Neural-network predictions for possibly hypothetical materials (not simulated directly).

Calculations on FeGe6N8 [Imm2] with ML-DFT-r2SCAN yield a largest shear thickness coupling k2 of 1.1 %.
Calculations on Sb2CuFeO6 [R3] with ML-r2SCAN+U and HSE06 yield a largest shear thickness coupling k2 of 15.1 %.
With ML-DFT-r2SCAN, we obtain for half-Heusler LiAlGe a largest shear thickness coupling k2 of 2.7 %.
With ML-r2SCAN and HSE06, we obtain for Dy5Y11O24 [P1, triclinic] a largest shear thickness coupling k2 of 0.0 %.
Calculations on Sr2Al2HfO7 [P-42_1m, tetragonal] with ML-DFT-r2SCAN yield a largest shear thickness coupling k2 of 1.3 %.
Calculations on K2CuVSe2S2 [C2, monoclinic] with ML-DFT-r2SCAN yield a largest shear thickness coupling k2 of 3.2 %.
Calculations on SrHgZn2S4 [I-42m, tetragonal] with ML-DFT-r2SCAN yield a largest shear thickness coupling k2 of 7.0 %.
Calculations on B2AsP [I-42d, tetragonal] with ML-DFT-r2SCAN yield a largest shear thickness coupling k2 of 0.2 %.